Learned estimates of DFT results for possibly hypothetical materials (not calculations)

Calculations on Ca2TiO4(110) surface (Fmm2, No. 42) with ML-PBEsol yield a surface energy σ of 1.1 J m-2. Calculations on the GaAs0.5625P0.4375/In0.3125Al0.6875As heterojunction, coherently strained to (001)-oriented GaP with ML-HSE06+SOC (remark: this method failed a lab check) yield an E_v(GaAs0.5625P0.4375) - E_v(In0.3125Al0.6875As) of 0.0 eV. Calculations on Fe5CoGaGe (P4/mmm) with ML-r²SCAN yield an estimated electronic band gap of 0.0 eV. Calculations on Hf4AlBi2 (I4/mcm, No. 140) with ML-r²SCAN yield a plasma energy ħω_p of 2.3 eV.